Task: estimate the ML-DFT-HSE06 result for orthorhombic Ca1 O4 Se1 (Cmce, orthorhombic).
Answer: estimated band gap 5.85 eV

Q: What does ML-DFT-HSE06 give for As5In2O12 (C2/m)?
A: The estimated band gap is 1.05 eV.

Task: estimate the ML-DFT-HSE06 result for Hf4Zr2TeAs2S3 (I4mm).
Answer: estimated band gap 0.00 eV

Task: estimate the ML-DFT-HSE06 result for trigonal Ca4 Cd2 Cl18 Cs3 K3 (P-3m1, trigonal).
Answer: estimated band gap 5.56 eV

Task: estimate the ML-DFT-HSE06 result for rhombohedral Al7 As2 Ga1 In2 Sb8 (R3m, rhombohedral).
Answer: estimated band gap 1.05 eV

Q: What does ML-DFT-HSE06 give for Co2Ni2SnTe (P-4m2)?
A: The estimated band gap is 0.00 eV.

Q: What does ML-DFT-HSE06 give for trigonal Ca3SrBi2O9 (calcium strontium bismuth oxide) (P-3m1, trigonal)?
A: The estimated band gap is 1.54 eV.

Q: What does ML-DFT-HSE06 give for trigonal Ag1 Ca3 Ga4 Pd7 Sr2 (P-3m1, trigonal)?
A: The estimated band gap is 0.00 eV.

Q: What does ML-DFT-HSE06 give for rhombohedral Cs2NaVF6 (cesium sodium vanadium fluoride) (R-3m, rhombohedral)?
A: The estimated band gap is 3.66 eV.

Q: What does ML-DFT-HSE06 give for tetragonal intermetallic Ti6VBi (P42/m, tetragonal)?
A: The estimated band gap is 0.00 eV.

Task: estimate the ML-DFT-HSE06 result for orthorhombic Ge3 Se1 (Pmm2, orthorhombic).
Answer: estimated band gap 0.00 eV

Task: estimate the ML-DFT-HSE06 result for trigonal SrLu2Hf4S12 (strontium lutetium hafnium sulfide) (P-31m, trigonal).
Answer: estimated band gap 2.61 eV